Estimated by a model fitted to DFT

4H-SiC, substitutional Mo on the Si sublattice diffusing with a Si vacancy in charge state +3 / ML-estimated r2SCAN / energy barrier for diffusion (excluding formation) 5.18 eV